Estimates for ideal, clean interfaces

Q: What does ML-predicted r2SCAN+rVV10 give for Cu6Sn5(001) with a ZrW2(110) overlayer?
A: The W_sep is 3.83 J/m².

Q: What does ML-predicted r2SCAN+rVV10 give for ZnSe(110) with an YPt3(111) overlayer (remark: this method failed a lab check: work of separation)?
A: The W_sep is 1.38 J/m².

Q: What does ML-predicted r2SCAN+rVV10 give for Ba3SnO(111) with an YH2(111) overlayer?
A: The W_sep is 1.47 J/m².

Task: estimate the ML-predicted r2SCAN+rVV10 result for KLaO2(0001) with a CaMoO4(112) overlayer.
Answer: W_sep 0.37 J/m²

Q: What does ML-predicted r2SCAN+rVV10 give for ZnP2(001) with a ScPt3(100) overlayer (remark: this method failed a lab check: work of separation)?
A: The W_sep is 2.28 J/m².

Q: What does ML-predicted r2SCAN+rVV10 give for Ti2C(100) with a CuMnAs(001) overlayer?
A: The W_sep is 3.14 J/m².

Task: estimate the ML-predicted r2SCAN+rVV10 result for hexagonal NbN(10-10) with a NbB(010) overlayer.
Answer: W_sep 3.94 J/m²

Q: What does ML-predicted r2SCAN+rVV10 give for CaTiO3(001) with an InGaP2(100) [zincblende (110)] overlayer?
A: The W_sep is 1.11 J/m².